Estimated by a model fitted to DFT

monoclinic ZrO2, Mo substituting for Zr with the Ta-on-Zr substitution as its nearest neighbour
functional: ML-estimated HSE06
neutral-state association energy: 0.34 eV

zinc-blende SiGe, Be_Ge substitution next to substitutional iron on the germanium sublattice, an ordered alloy
functional: surrogate HSE06
binding energy, neutral complex from neutral partners: 0.93 eV

C in Fd-3m, S on the C sublattice with Ag occupying one C site as its nearest neighbour
functional: ML-predicted HSE06
fixed-charge binding energy (q = 0): 5.05 eV

α-Al2O3, In substituting for Al next to the F-on-O substitution
functional: estimated HSE06
association energy for F_O(-1) + In_Al(0) → F_O–In_Al(-1): 2.01 eV

wurtzite GaN, substitutional Sc on the Ga sublattice paired with Ta in place of one Ga atom
functional: ML-predicted HSE06
binding energy (positive if they attract) (Sc_Ga(0) + Ta_Ga(+1) → Sc_Ga–Ta_Ga(+1)): 0.27 eV

anatase TiO2 in I41/amd, Fe_Ti-P_O complex
functional: ML-predicted HSE06
reaction energy gain for Fe_Ti(-1) + P_O(-1) → Fe_Ti–P_O(-2): 0.19 eV

β-Ga2O3, nearest-neighbour configuration of Sn occupying one Ga site and N at an interstitial site
functional: estimated HSE06
binding energy evaluated at the conduction band's bottom: 0.62 eV

bixbyite In2O3 in Ia-3, As on the In site next to interstitial F
functional: ML-HSE06
equilibrium binding energy at the host's own trapped hole's level: 0.2 eV